Within ML-DFT-r2SCAN, YRhPtIn in F$\bar{4}$3m is found to have an estimated E$_{gap}$ of 0.00 eV.
an yttrium orthovanadate(001) slab in I4$_1$/a was studied in ML-DFT-r2SCAN, where its ionization energy equals 7.53 eV.